According to ML-HSE06 with spin–orbit coupling, the junction between In0.5Ga0.5P and Al0.75Ga0.25As, (001) orientation, at the in-plane lattice constant of GaAs has an estimated second layer's gap of 1.97 eV.